Surrogate-model predictions

At the ML-estimated r2SCAN+rVV10 level, AlN(11$\bar{2}$0) (P6$_{3}$mc) on CrSBr(001) (Pmmn) shows an interface separation energy of 0.26 J/m^2.